crystal  space group  method  colour CIELAB (L*)
Sc$_4$CTe$_2$Se  P2/m, no. 10  ML-r2SCAN  62.7